| compound | symmetry | functional | resistivity times mean free path along best axis [×10⁻¹⁶ Ω m²] |
|---|---|---|---|
| tin gold oxide (SnAu<sub>2</sub>O<sub>3</sub>) | I4/mcm, no. 140 | ML-DFT-r2SCAN | 164 |
| Y<sub>12</sub>AlSi<sub>7</sub>Pd<sub>20</sub> | P4/mbm, no. 127 | ML-DFT-r2SCAN | 17.9 |
| HfScSi<sub>2</sub>Ir<sub>6</sub> | Amm2, no. 38 | ML-DFT-r2SCAN | 14.2 |
| Sc2Zr | P63/mmc | ML-DFT-r2SCAN | 14.3 |
| Er2PdAl3 | P63/mmc | ML-DFT-r2SCAN | 13.1 |
| SrGa<sub>2</sub>Sn<sub>3</sub> intermetallic | Cmcm, no. 63 | ML-DFT-r2SCAN | 14.8 |
| Sn5Ga3 | Cmmm | ML-DFT-r2SCAN | 7.2 |
| barium iridium germanide (Ba<sub>6</sub>IrGe<sub>2</sub>) | P-62m, no. 189 | ML-r2SCAN+rVV10 | 37.7 |
| Mg2Zn2Ag3Pd3Se2 | R-3m | ML-DFT-r2SCAN | 17.1 |
| SrRhZn<sub>2</sub>Ga intermetallic | Imm2, no. 44 | ML-DFT-r2SCAN | 11.3 |
| Ca<sub>2</sub>InGa<sub>6</sub>Cu<sub>3</sub>Pd<sub>7</sub> | Fmmm, no. 69 | ML-DFT-r2SCAN | 13.3 |
| Ba3Ca5Y4Si10 | Fmm2 | ML-DFT-r2SCAN | 47.5 |
| NbMo4 | I4/mmm | ML-DFT-r2SCAN | 8.1 |
| GeCu | Cmme, no. 67 | ML-DFT-r2SCAN | 8.2 |
| scandium rhodium bismuth silicide (Sc<sub>3</sub>Rh<sub>9</sub>Bi<sub>3</sub>Si<sub>2</sub>) | P-62m, no. 189 | ML-DFT-r2SCAN | 9.6 |
| Sc<sub>3</sub>CoPt<sub>2</sub> intermetallic | Cmmm, no. 65 | ML-DFT-r2SCAN | 11.2 |
| calcium antimonide (Ca<sub>5</sub>Sb<sub>4</sub>) | Cmce, no. 64 | ML-r2SCAN+rVV10 | 170 |
| Ag2Cu5Al2 | C2/m | ML-DFT-r2SCAN | 8.7 |
| europium iron germanide (EuFe<sub>2</sub>Ge<sub>2</sub>) | I4/mmm, no. 139 | ML-DFT-r2SCAN | 18.9 |
| calcium iridium boride (Ca<sub>2</sub>IrB) | R3m, no. 160 | ML-r2SCAN+rVV10 | 13.3 |
| zirconium zinc germanide (Zr<sub>5</sub>Zn<sub>2</sub>Ge<sub>2</sub>) | Cmce, no. 64 | ML-DFT-r2SCAN | 18.0 |
| Tm<sub>6</sub>FePt<sub>5</sub> intermetallic | Cmmm, no. 65 | ML-DFT-r2SCAN | 11.6 |
| LaPt<sub>2</sub>In<sub>2</sub> intermetallic | I4/mmm, no. 139 | ML-DFT-r2SCAN | 9.9 |
| VMo<sub>6</sub> intermetallic | R-3, no. 148 | ML-DFT-r2SCAN | 7.6 |
| LaRh<sub>2</sub>PAs | P4/nmm, no. 129 | ML-DFT-r2SCAN | 14.9 |
| thorium silicide (Th<sub>3</sub>Si<sub>2</sub>) | P4/mbm, no. 127 | ML-DFT-r2SCAN | 16.2 |
| Sc<sub>3</sub>Rh<sub>4</sub>In intermetallic | Cm, no. 8 | ML-DFT-r2SCAN | 26.3 |
| SrLa<sub>8</sub>Bi<sub>2</sub>Ir<sub>4</sub>Pt<sub>2</sub> | R-3m, no. 166 | ML-DFT-r2SCAN | 37.8 |
| Sn6NbIr5 | Immm | ML-DFT-r2SCAN | 17.9 |
| tantalum ruthenium boride (Ta<sub>2</sub>Ru<sub>3</sub>B<sub>2</sub>) | P2<sub>1</sub>, no. 4 | ML-DFT-r2SCAN | 16.6 |
| Ca<sub>2</sub>SSi<sub>2</sub> | P4/mbm, no. 127 | ML-DFT-r2SCAN | 29.0 |
| In3Ga8Sn | C2 | ML-DFT-r2SCAN | 10.1 |